ML estimates for real and hypothetical materials (not calculations)

YAsO4 (I41/amd), P on O's site, in the growth that favours it most by ML-r2SCAN with HSE06 band edges (remark: further charges may be stable) => formation energy with Fermi level in mid gap 5.98 eV
PdK3H5 (P4/mbm, #127) by ML-r²SCAN => predicted band gap 3.18 eV
W (Fm-3m, #225), dilute Rh solute by ML-r²SCAN => heat of solution from its element 0.74 eV
ordered CdS0.75Se0.25(102) (I-42m, #121) by ML-r2SCAN+rVV10 => ionization potential 6.18 eV
ordered Cs0.5Na0.5FeSiO4 (P21, #4) by ML-r2SCAN+U (remark: without LO-TO splitting) => top optical phonon 1061 cm⁻¹
CoMnGe2 (Cmcm, #63) by ML-GGA-PBEsol => predicted band gap 0.00 eV
PdCo3Si8 (Pm-3m, #221) by ML-r²SCAN => mean linear thermal expansion at 300 K 8.7 ppm/K
C9H6N2S (P-1, #2), S and C on each other's sites, charge: 0 by ML-r²SCAN => energy to exchange two nearby atoms 1.07 eV
a-SiMgON (29.5 at.% Si, 6.9 at.% Mg, 59.2 at.% O and 4.5 at.% N) by an ML model of a learned potential => density 2.38 g/cm³
Na2FeH2V2O6 (Pnma, #62) by ML-HSE => predicted band gap 2.31 eV
P-3m1 BaMg2Sb2(10-11) on Immm RbO(011) by ML-r2SCAN+rVV10 with HSE06 band edges => valence offset (film less substrate) 0.66 eV
AlCuS2 (I-42d, #122), sulfur monovacancy by ML-r2SCAN with HSE06 band edges (remark: further charges may be stable) => transition level above valence band (0/-1) 2.25 eV
GaLuO3 (Pnma, #62) by ML-r²SCAN => static permittivity 19.2
hexagonal K3As(0001)/cubic Si(110), fit 2 by ML-r2SCAN+rVV10 with HSE06 band edges => valence offset (film less substrate) 0.07 eV
Cu2CdSnTe4 (I-42m), Ga on Cd's site, in the growth that favours it most by ML-r2SCAN+rVV10 with HSE06 band edges (remark: further charges may be stable) => formation energy with Fermi level in mid gap 0.33 eV
ZnSiAsP (I212121), C on P's site by ML-r2SCAN with HSE06 band edges (remark: further charges may be stable) => transition level above valence band (0/-1) 0.03 eV
h-BN monolayer/Co(0001) interface by ML-r2SCAN+rVV10 with HSE06 band edges (remark: this method failed a lab check) => electron barrier 2.11 eV
a-SiBBaON (25.1 at.% Si, 10.3 at.% B, 2.7 at.% Ba, 49.6 at.% O and 12.4 at.% N) by ML-r2SCAN+rVV10 (remark: a learned potential made the glass) => Young's modulus 68 GPa
tetragonal BaMoO4(001) on an orthorhombic InPO4(112) substrate by ML-r2SCAN+rVV10 (remark: this method failed a lab check) => work of separation 0.94 J/m²
InAl2Sb3 (Amm2), neutral Al vacancy, Al-rich by ML-r2SCAN+rVV10 => defect formation energy 2.65 eV
Au(111) on top of Li2O(110) by ML-r2SCAN+rVV10 (remark: this method failed a lab check) => work of separation 0.93 J/m²
PtNi2Ga (P4bm, #100), neutral nickel monovacancy, Ni-rich limit by ML-r²SCAN => defect formation energy 0.90 eV
aluminum containing dissolved oxygen at 700 kelvin by ML-r²SCAN => free energy of segregation to grain boundaries -0.31 eV
TiRe on an InP(110) substrate by ML-r²SCAN => interface energy 0.05 J/m²
K2AgAuH6 (I4/mmm) by ML-r²SCAN => energy of formation -0.16 eV per atom
CeBa4K2Ge4O15 (P-1, #2) by ML-r²SCAN => bulk modulus 65 GPa
Ti7InC6H2 (R-3m), H and C on each other's sites, charge: 0 by ML-r²SCAN => energy to exchange two nearby atoms 0.32 eV
Cu3Sc8Zr3MgHf3 (Pmm2, #25) by ML-r²SCAN => plasma frequency 2.00 eV
Fm-3m TiN(100) on C2/c SrGeO3(11-1) by ML-r2SCAN+rVV10 with HSE06 band edges (remark: this method failed a lab check) => electron barrier 0.32 eV
a-SiTaScON (26.3 at.% Si, 7.9 at.% Ta, 1.8 at.% Sc, 41.6 at.% O and 22.4 at.% N) by ML-r²SCAN (remark: a learned potential made the glass) => formation energy -2.19 eV/atom
Ti2GdO4N(102) (P4/mmm, #123), from the bulk band edges by ML-r²SCAN => ionization potential 5.61 eV
amorphous zirconium hafnium aluminum oxide (Hf/(Zr+Hf+Al) = 0.38, Al/(Zr+Hf+Al) = 0.06) by ML-r2SCAN with HSE06's shift (remark: a learned potential made the glass; this method failed a lab check) => predicted Tauc gap 5.20 eV